Values estimated by a neural network for known or invented materials

ML-r²SCAN run on AlLaO₆SrTi(100) slab (F4̄3m) finished: valence band maximum below the vacuum level = 5.0 eV
ML-r²SCAN run on V solute in Ir at 700 K finished: free energy of grain boundary segregation = -0.1 eV
ML-r2SCAN with HSE06's shift run on melt-quenched amorphous Nb₀.₄₂La₀.₃₉Hf₀.₁₉O₂.₀₁₅ (remark: a learned potential made the glass; this method failed a lab check) finished: predicted Tauc gap energy E_T = 4.6 eV
ML-HSE run on ClIN₂ (C2/c) finished: predicted energy gap = 2.6 eV
ML-r2SCAN+rVV10 run on melt-quenched amorphous lanthanum zirconium oxynitride (Zr/(La+Zr) = 0.47, N/(N+O) = 0.43) (remark: a learned potential made the glass) finished: Young's modulus = 94 GPa
ML-r²SCAN run on Be₃Nb₂Si(117) slab (Fmmm) finished: surface energy σ = 2.7 J m⁻²
ML-HSE run on CsLuMo₂O₈ (P2₁) finished: electronic part of the relative permittivity (ε_el) = 3.1
ML-r2SCAN+rVV10 with HSE06 band edges run on BaMg₂P₂ (P3̄m1), O substituting for P (O_P) (remark: further charges may be stable) finished: trap level E_t − E_v (0/+1) = 1.7 eV